ML-r2SCAN, quasi-harmonic to first order gives NaTlTiO3 (C2/c, No. 15) a direction-averaged linear expansion coefficient αL(300 K) computed with the r2SCAN functional of 14.9 ppm/K.